Estimated by a model fitted to DFT

Calculations on fluorine substituting for oxygen paired with substitutional iron on the hafnium sublattice in polar orthorhombic HfO2 with estimated HSE06 yield a pair binding energy at total charge +2 of -0.06 eV.